Wherever a method is named below, the value is a machine-learned estimate of what it would give, not a calculation or measurement. Some random noise has been added.

For an interface holding a sheet density of 1.1e15 P atoms per cm² between Pt(111) and rock salt-type LiCl(110) (remark: this method failed a lab check: a work of adhesion's change between two substrates), ML-estimated r2SCAN+rVV10 gives the relaxed work of adhesion as about 0.5 J/m2.
Our ML-estimated r2SCAN+rVV10 estimate of the work of separation after relaxation for Ti-ended Ti5Si3(0001) (Mn5Si3 structure) covered first with H at a dose of 6.3e14 cm^-2 and then with TiAl(101) (remark: this method has passed no lab check, and failed one on pairs that react) is 2.6 J/m2.
The ML-estimated r2SCAN+rVV10 functional places the work of separation (relaxed separated slabs minus the joined interface, per unit area, with the impurity on its preferred side) for Ca(111) on TiN(110) (rock salt structure) with 6.9 atoms/nm² of H between them (remark: this method has passed no lab check, and failed one on pairs that react) at 3.01 J/m2.
ML-estimated r2SCAN+rVV10 | the Au(111)/rock salt-type TiN(001) junction incorporating Cl at an areal density of 10.1 nm^-2 (remark: this method has passed no lab check, and failed one on pairs that react) | relaxed work of separation | 0.63 J/m²
In the ML-estimated r2SCAN+rVV10 description of the interface between Pd(001) and wolframite-type InTaO4(-111) containing 1/4 ML of Mg (remark: this method failed a lab check: a work of adhesion's change between two substrates), the work of separation (relaxed, with the impurity staying on whichever surface gives the lower energy) is 1.7 J/m2.
For a system consisting of an overlayer of Ni(001) on tetragonal zirconia-type HfO2(101) with N at 5.6 atoms per nm² at the buried interface (remark: this method failed a lab check: a work of adhesion's change between two substrates), the ML-estimated r2SCAN+rVV10 relaxed separation work (lower of the values for leaving the impurity on the film or on the substrate) is 0.8 J/m².
Question: For Cu(111) deposited over N at 0.64 monolayer coverage on bixbyite-type Y2O3(110) (remark: this method failed a lab check: a work of adhesion's change between two substrates), what is the relaxed separation energy per unit area in ML-estimated r2SCAN+rVV10? Answer: 0.34 J/m2.
For the Cu(001)/V-ended 211 MAX-type V2AlC(0001) junction incorporating F at 0.62 monolayer coverage (remark: this method has passed no lab check, and failed one on pairs that react), ML-estimated r2SCAN+rVV10 gives the work of adhesion (energy per area to part the interface into relaxed surfaces, leaving the impurity where the energy is lower) as about 0.9 J/m2.
The relaxed adhesion energy (work per area to split the interface, minimized over which surface keeps the impurity) for Be(0001) bonded to aluminium diboride-type YB2(10-11) with 0.28 ML of B in between (remark: not checked against measurements), according to ML-estimated r2SCAN, is 1.8 J/m2.
For the separation energy per unit area (after relaxation, impurity kept on the side that minimizes the energy) for the Rh(001)/HfO2(-111) (baddeleyite structure) junction incorporating S at an areal density of 11.5 nm^-2 (remark: this method failed a lab check: a work of adhesion's change between two substrates), the ML-estimated r2SCAN+rVV10 value is 0.5 J/m2.
What does ML-estimated r2SCAN+rVV10 give for the relaxed work of separation (impurity left on the energetically preferred surface) of the TiAl(101)/Ti-ended Mn5Si3-type Ti5Si3(10-11) interface with a sheet density of 6.6e14 S atoms per cm² (remark: this method has passed no lab check, and failed one on pairs that react)? 2.0 J/m².
We report the ML-estimated r2SCAN+rVV10 work of separation after relaxation for the Ru(0001)-on-MoO2(-101) (tugarinovite structure) interface carrying Zr at 0.62 monolayer coverage (remark: this method has passed no lab check, and failed one on pairs that react) as about 3.8 J/m2.
Checked the ML-estimated r2SCAN relaxed separation work (lower of the values for leaving the impurity on the film or on the substrate) for Au(111) deposited over 1.3e15 atoms/cm² of Si on Pt-ended PtCoO2(0001) (delafossite structure) (remark: not checked against measurements) and got 1.7 J/m².
Density functional theory with ML-estimated r2SCAN+rVV10 puts the work of adhesion (energy per area to part the interface into relaxed surfaces, leaving the impurity where the energy is lower) for the La(111)/Ti-ended TiB2(0001) (aluminium diboride structure) junction incorporating 0.50 ML of S (remark: this method has passed no lab check, and failed one on pairs that react) at about 2.2 J/m2.
Next is W(110) on Sc2O3(110) (bixbyite structure) with an amount of Cl equivalent to 0.89 ML where the two meet (remark: this method failed a lab check: a work of adhesion's change between two substrates), where ML-estimated r2SCAN+rVV10 puts the work of separation after relaxation at 0.6 J/m2.
The ML-estimated r2SCAN+rVV10 result for the separation energy per unit area (after relaxation, impurity kept on the side that minimizes the energy) of TiAl(101) on polar orthorhombic hafnia-type HfO2(110) with Mn at 0.60 monolayer coverage between them (remark: this method failed a lab check: a work of adhesion's change between two substrates) is 2.1 J/m2.
